Rough figures, taken from calculations and perturbed at random.

For the second configuration of the Cu Σ5(210) GB with interstitial O at site 1, the E_seg per defect expected from approximate r2SCAN is -0.88 eV.
For the shift of ΔEv and ΔEc (Si − Si0.75Ge0.25) of N_Ge or N_Si at the interface between Si and the Si0.75Ge0.25(001) substrate (1.66×10¹⁴ cm⁻²) (remark: another sort of site lies lower; the alloy is an ordered stand-in; a nearly equal site gives another shift), approximate r2SCAN yields about -0.05 eV.
The approximate r2SCAN result for the energy of the highest-lying transition state in which the impurity atom moves of V_{Zr}-mediated Ta_{Zr} diffusion in rock-salt ZrN is about 4.3 eV.
The approximate HSE06 with spin–orbit coupling result for the ΔEv (Si0.5Ge0.5 relative to Ge) of the junction between SiGe (50% Ge) and germanium, coherently strained to (001)-oriented Ge is about -0.17 eV.
The approximate r2SCAN result for the ΔEc (InAs relative to GaSb) of the junction between the InAs layer and the underlying (001)-oriented GaSb is -0.8 eV.
Approximate r2SCAN predicts the ΔE (substituting for As in bulk GaAs, relative to the main interface site) for C in place of As at the interface of In0.25Ga0.75As on GaAs(001) (1.56×10¹⁴ per cm²) to be about 0.14 eV.
If approximate r²SCAN+rVV10 is used for a film of LiTl(110) on ceria(111) (remark: this method failed a lab check: work of separation), the resulting ideal work of separation is 0.97 J m⁻².
In the case of the La5Si3/N-terminated diamond(001) interface (remark: this method failed its lab check), the Schottky barrier Φp from approximate r²SCAN with HSE06 band edges is about 2.1 eV.
Note on substitutional C on the Si site in beta-Si3N4: metastable acceptor ionization energy (0/-1) with approximate HSE06 is 3.85 eV.
The approximate HSE06 functional places the energy barrier for three-dimensional migration for S migration by the vacancy mechanism in AlAs (F-43m, zinc-blende, on As's site, paired with a vacancy of As, charge +2) (remark: The guest and the vacancy have formal charges of one sign, so they may repel, and be kept together only by the definition) at 2.8 eV.
At the approximate HSE06 level, the charge-state transition level (-2/-3) under the CBM for substitutional Nb on the Zr site neighboring substitutional Mg on the Zr site in monoclinic ZrO2 is about 0.9 eV.
Evaluating the metastable charge-state transition level (-1/-2) under the CBM for the O vacancy neighboring substitutional N on the O site in polar orthorhombic HfO2 (Pca21) (remark: a level of N_O–v_O may be missing) with approximate HSE06 gives 0.52 eV.
Method: approximate r2SCAN; property: lowest calculated energy vs. the NN pair (charge +3, separation 3.23 Å); structure: Al on Zn's site next to a vacancy of O in wurtzite ZnO (P63mc); value: -0.4 eV.
The work of separation with slabs frozen at the interface geometry for Mg3Fe on amorphous HfSiO4 (remark: a learned potential made the glass), according to approximate r2SCAN, is about 0.91 J m⁻².
Approximate HSE06 with spin–orbit coupling | substitutional Sn on Si site 1 of plane 4, with 4 Si nearest neighbors, in sample 2 of an amorphous Ni0.50Si0.50 contact to Si | segregation energy with respect to a bulk site | 0.31 eV
